Estimates for ideal, clean interfaces

Crystal	Method	Remark	Ideal work of separation [J m⁻²]
Ni<sub>3</sub>N(10-11)/TiSi<sub>2</sub>(021) [Cmcm] interface	surrogate r2SCAN+rVV10	-	4.2
SiTe<sub>2</sub>(0001)/PbTe(100) interface	surrogate r2SCAN+rVV10	this method failed a lab check: work of separation	0.4
P42/mnm IrO2(100) on P42/m PdS(101)	surrogate r2SCAN+rVV10	this method failed a lab check: work of separation	1.6
Ta<sub>2</sub>Si(211)/Nb<sub>2</sub>AlC(0001) interface	surrogate r2SCAN+rVV10	-	5
SrHg(111)/LaMg(100) interface	surrogate r2SCAN+rVV10	-	1.5
P63/mmc Mg(10-10) on Fm-3m TaC(100)	surrogate r2SCAN+rVV10	-	1.6
cubic SrZrO<sub>3</sub>(110)/Co<sub>3</sub>O<sub>4</sub>(110) interface	surrogate r2SCAN+rVV10	-	2.6
Ni(100)/Bi<sub>4</sub>Si<sub>3</sub>O<sub>12</sub>(100) interface	surrogate r2SCAN+rVV10	this method failed a lab check: work of separation	1.5
BaO(100)/tetragonal HfO<sub>2</sub>(001) interface	surrogate r2SCAN+rVV10	-	0.4
BaSnO<sub>3</sub>(100)/RbNdS<sub>2</sub>(10-14) interface	surrogate r2SCAN+rVV10	-	1
P63/mmc Tc(10-11) on Pm-3m Cu3Au(111)	surrogate r2SCAN+rVV10	-	4
I4/m Ti5Se4(100) on Pm-3m ErMg(111)	surrogate r2SCAN+rVV10	-	1.7